Calculated results with some random noise added

tetragonal HfSiO₄ (space group No. 141), P_Si–Y_Hf complex
functional: approximate HSE06
(0/2-) charge transition level above the VBM: 5.31 eV

monoclinic HfO₂, F_O–Ti_Hf complex
functional: approximate HSE06
pair binding energy for (F_O–Ti_Hf)⁰ formed from F_O⁺ + Ti_Hf⁻ (positive means attraction): 0.54 eV

Si, P_Si–Cᵢ complex
functional: approximate HSE06
pair binding energy for (P_Si–Cᵢ)⁰ formed from P_Si⁺ + Cᵢ⁻ (positive means attraction): 1.23 eV

quartz (SiO₂) (space group No. 154), Sn_Si–Liᵢ complex
functional: approximate HSE06
remark: the host may rearrange around Sn_Si–Li_i(-1)
(0/-) charge transition level above the VBM: 4.91 eV

monoclinic ordered Hf₀.₅Zr₀.₅O₂ (space group No. 7), Ta_Hf–Oᵢ complex, an ordered alloy
functional: approximate HSE06
remark: the host may rearrange around Ta_Hf–O_i(0)
pair binding energy for neutral defects (positive means attraction): 2.04 eV

monoclinic InGaZnO₄ (space group No. 10), Mg_Zn–V_Ga complex, an ordered alloy
functional: approximate HSE06
remark: v_Ga can rearrange into a lower defect
pair binding energy for (Mg_Zn–V_Ga)³⁻ formed from Mg_Zn⁰ + V_Ga³⁻ (positive means attraction): -0.29 eV

θ-Al₂O₃, interstitial Br diffusion, 1+ charge state
functional: approximate r2SCAN
Em along [0 1 0]: 0.21 eV

MgO (space group Fm-3m), Pt migration by the interstitial mechanism, rock-salt, charge +2
functional: approximate HSE06
ΔEm for 3D migration: 0.71 eV

ZrSiO4 (space group I41/amd), vacancy of O next to a vacancy of Zr
functional: approximate HSE06
(0/2-) charge transition level below the CBM: 4.7 eV

2H-WS₂, N_S–V_W complex
functional: approximate HSE06
pair binding energy for (N_S–V_W)⁻ formed from N_S⁻ + V_W⁰ (positive means attraction): 0.17 eV

monoclinic ZrO₂, Ge_Zr–Ge_Zr complex
functional: approximate HSE06
pair binding energy for (Ge_Zr–Ge_Zr)²⁻ formed from Ge_Zr²⁻ + Ge_Zr⁰ (positive means attraction): 0.7 eV

A-La₂O₃, Hf_La–Y_La complex
functional: approximate HSE06
remark: a level of Hf_La(0) may be missing
pair binding energy for (Hf_La–Y_La)⁰ formed from Hf_La⁰ + Y_La⁰ (positive means attraction): 0.03 eV

ZnO, V_O–V_Zn complex
functional: approximate HSE06
remark: at or just beyond a band edge in HSE06
(0/2-) charge transition level above the VBM: 2.99 eV

AlN, interstitial Br diffusion, 1- charge state
functional: approximate r2SCAN
remark: r2SCAN's barrier changed by +0.30 eV from the smaller supercell to the larger, so it may not be converged in the cell's size
barrier to migration along the (0 0 1) plane: 1.06 eV

cubic Sc₂O₃, Mg_Sc–N_O complex
functional: approximate HSE06
remark: Mg_Sc–N_O(+4) can rearrange into a lower defect; the host may rearrange around Mg_Sc–N_O(+4)
(4+/3+) charge transition level above the VBM: 1.03 eV

Si3N4 (space group P63/m), Sb migration by the interstitial mechanism, β-phase, charge +1
functional: approximate r2SCAN
Em along [0 0 1]: 0.22 eV

hcp Ti, diffusion of the Cu_Ti-V_Ti complex
functional: approximate r2SCAN
barrier to migration along the (0 0 1) plane: 1 eV

GaSb, interstitial Si diffusion, neutral charge state
functional: approximate r2SCAN
ΔEm for 3D migration: 0.72 eV

zinc-blende BAs, diffusion of the Sn_B-V_B complex, 2- charge state
functional: approximate r2SCAN
remark: The r2SCAN search in 216 sites also met a path whose top is at only about 3.6 eV
ΔEm for 3D migration: 3.67 eV

TiN, diffusion of the F_N-V_N complex
functional: approximate r2SCAN
ΔEm for 3D migration: 2.55 eV

4H-SiC, pair made of an As atom occupying a Si lattice site and a vanadium atom occupying a Si lattice site
functional: approximate HSE06
pair binding energy for Fermi energy at the conduction band edge (positive means attraction): 0.38 eV

ZnSe, interstitial In diffusion, 1+ charge state
functional: approximate HSE06
ΔEm for 3D migration: 0.45 eV

C (space group Fd-3m), O on C's site next to P on C's site
functional: approximate HSE06
(0/-) charge transition level above the VBM: 2.87 eV

GaAs, S_As–V_As complex
functional: approximate HSE06
remark: the host may rearrange around S_As–v_As(0); S_As–v_As can rearrange into a lower defect; v_As can rearrange into a lower defect
pair binding energy for (S_As–V_As)⁰ formed from S_As⁺ + V_As⁻ (positive means attraction): 0.71 eV

cubic Y2O3 (space group Ia-3), N on O's site next to interstitial H
functional: approximate HSE06
pair binding energy for (N_O–Hᵢ)²⁻ formed from N_O⁻ + Hᵢ⁻ (positive means attraction): -0.17 eV

zinc-blende BN, interstitial H diffusion, 1+ charge state
functional: approximate HSE06
ΔEm for 3D migration: 0.31 eV

bixbyite In₂O₃, Ga_In–N_O complex
functional: approximate HSE06
remark: the host may rearrange around Ga_In–N_O(+4)
pair binding energy for (Ga_In–N_O)⁴⁺ formed from Ga_In⁰ + N_O⁴⁺ (positive means attraction): -0.13 eV

rutile SnO2 (space group P42/mnm), vacancy of Sn next to interstitial H
functional: approximate HSE06
remark: v_Sn–H_i(+1) can rearrange into a lower defect; the host may rearrange around v_Sn–H_i(+1); v_Sn–H_i can rearrange into a lower defect; v_Sn(0) can rearrange into a lower defect; the host may rearrange around v_Sn(0); v_Sn can rearrange into a lower defect
pair binding energy for Fermi energy at the valence band edge (positive means attraction): 1.28 eV

InP, interstitial La diffusion, 3+ charge state
functional: approximate HSE06
ΔEm for 3D migration: 1.07 eV

ordered zinc-blende Si₀.₅Ge₀.₅, interstitial vanadium diffusion, 2+ charge state, unpaired electrons: 3
functional: approximate r2SCAN
ΔEm for 3D migration: 1.24 eV

orthorhombic YF₃, interstitial N diffusion, 3- charge state
functional: approximate r2SCAN
remark: r2SCAN's barrier changed by +0.31 eV from the smaller supercell to the larger, so it may not be converged in the cell's size
Em along [0 0 1]: 1.82 eV

AlAs, O_As–V_As complex
functional: approximate HSE06
remark: the host may rearrange around O_As–v_As(0); O_As–v_As can rearrange into a lower defect
pair binding energy for neutral defects (positive means attraction): 1.73 eV